All values below are estimates from a machine-learned model of what the named method would give, not calculations or measurements. Some random noise has been added.

With ML-HSE06, the defect-pair binding energy for the first-neighbour pair formed by Ta on the In sublattice and Si on the P sublattice in zinc-blende InP (remark: all defects neutral) is 1.6 eV.
For Br on the O sublattice with substitutional C on the Si site as its nearest neighbour in SiO2, the ML-HSE06 binding energy (separated minus paired, all defects neutral) is 2.85 eV.
The pairwise binding energy obtained with ML-HSE06 for an interstitial Ti atom next to interstitial Au in CdTe (F-43m) (remark: all defects neutral) is 1.8 eV.
Method: ML-HSE06; property: neutral-pair binding energy; structure: a pair of adjacent defects in GaSb (F-43m) comprising one Sc atom in an interstitial position and the Ru_Ga substitutional defect; value: about 1.3 eV.
The ML-HSE06 pairing energy (isolated neutral defects minus neutral pair, positive if bound) for a defect pair in bixbyite Y2O3 with the P_O substitutional defect next to the B interstitial is 5.09 eV.
The ML-HSE06 value of the binding energy (cost of moving the two defects far apart, all species neutral) for ZnTe containing an extra W atom between lattice sites and the S_Te substitutional defect as nearest neighbours is about 0.4 eV.
We report the ML-HSE06 pair binding strength (energy by which the neutral pair lies below its separate neutral constituents) for one Mo atom in place of a host Si atom and one Ca atom in place of a host Si atom on neighbouring sites in orthorhombic Si2N2O as 3.1 eV.
Method: ML-HSE06; property: pair binding strength (energy by which the neutral pair lies below its separate neutral constituents); structure: a complex of Si at a site normally held by Ge and an interstitial Ag atom at nearest-neighbour separation in quartz-type GeO2; value: 0.8 eV.
For the S vacancy in ZnS (F-43m) after capturing the O_i defect, the ML-HSE06 neutral-pair binding energy is about 5.9 eV.
Method: ML-HSE06; property: pair binding energy (energy of the isolated neutral defects minus that of the neutral pair); structure: the Ag interstitial next to interstitial F in zinc-blende ZnSe; value: 2.3 eV.
For hexagonal La2O3 with Si occupying one O site sitting right next to the Li_La substitutional defect, ML-HSE06 gives the neutral complex binding energy as 3.37 eV.
Next is the centre in monolayer MoTe2 resulting from the capture of an extra Pd atom on the monolayer by the Te monovacancy, where ML-HSE06 puts the binding energy (energy released when two neutral defects form a neutral pair) at about 2.71 eV.
As for the 1NN complex of W on the Cu sublattice with Ni at an interstitial site in Cu2O, the binding energy (cost of moving the two defects far apart, all species neutral) with ML-HSE06 comes out at about 1.96 eV.
For the pair binding energy of substitutional W on the Zn site and Se substituting for S in adjacent positions in the ZnS lattice (remark: all defects neutral), ML-HSE06 yields about 0.8 eV.
For the pair stabilization energy (energy saved by combining two neutral defects into a neutral complex) for a vacancy left by a missing O atom paired with an interstitial Nb atom at nearest-neighbour distance in Si2N2O (Cmc21), the ML-HSE06 value is 3.2 eV.
Next is the 1NN complex of the S vacancy with the Al interstitial in zinc-blende ZnS, where ML-HSE06 puts the complex binding energy (sum of the two neutral formation energies minus that of the neutral pair) at 3.12 eV.
